ML-HSE06 + SOC gives In0.0625Al0.9375As0.625P0.375/MgS0.5Se0.5 grown on AlAs0.5625P0.4375(110) (remark: this method failed a lab check) a conduction band offset ΔE_c (positive if lower in the first layer) of 0.27 eV.

ML-HSE06 + SOC predicts that In0.4375Ga0.5625As0.625P0.375/GaAs0.25P0.75 grown on GaAs(001) (remark: this method failed a lab check) has a conduction band offset ΔE_c (positive if lower in the first layer) of 0.28 eV.